ML-r²SCAN gives hexagonal Mg2IrGa3 (P63/mmc) a predicted band gap of 0.00 eV. ML-r2SCAN+rVV10 predicts that K2Se2 (P1) has a predicted band gap of 1.22 eV. ML-r2SCAN+rVV10 predicts that cubic Cd3BeS4 (P-43m) has a predicted band gap of 2.14 eV. ML-r2SCAN+rVV10 predicts that MgCrCd7As5 (P31m) has a predicted band gap of 0.00 eV. ML-r2SCAN+rVV10 gives trigonal Sc3Sb3Ga2P2S6 (P3m1) a predicted band gap of 0.14 eV. ML-r²SCAN gives tetragonal CaAl14Ga6Fe2 (P-421m) a predicted band gap of 0.00 eV. ML-r2SCAN+rVV10 gives tetragonal Zr2Nb4In (I4/mcm) a predicted band gap of 0.00 eV. ML-r2SCAN+rVV10 predicts that tetragonal Ag2SrS (P-4m2) has a predicted band gap of 0.00 eV. ML-r²SCAN gives hexagonal PrAlPt2Au2 (P-62m) (remark: 4f levels left out) a predicted band gap of 0.00 eV. ML-r2SCAN+rVV10 predicts that monoclinic Sr3ScP3 (P21/c) has a predicted band gap of 1.86 eV. ML-r2SCAN+rVV10 gives cubic Sb3Te (Pm-3n) a predicted band gap of 0.00 eV. ML-r²SCAN gives Au5CrRu10B4 (P4/m) a predicted band gap of 0.00 eV. ML-r2SCAN+rVV10 gives monoclinic S8InKN4O2 (P21/c) a predicted band gap of 2.72 eV. ML-r²SCAN predicts that orthorhombic Y2MgGa2 (Cmmm) has a predicted band gap of 0.00 eV. ML-r2SCAN+rVV10 gives trigonal MgTlNpCl6 (P-31c) a predicted band gap of 1.95 eV. ML-r²SCAN predicts that cubic NbBe13 (Fm-3c) has a predicted band gap of 0.00 eV.